Predictions of a model fitted to DFT for real and hypothetical materials (not simulated directly).

formula, theory, remark, estimated energy gap including band tails [eV]
"SiYAlOxNy glass (Si:Y:Al = 72:25:3, O:N = 71:29)", ML-HSE06, a learned potential made the glass, 4.6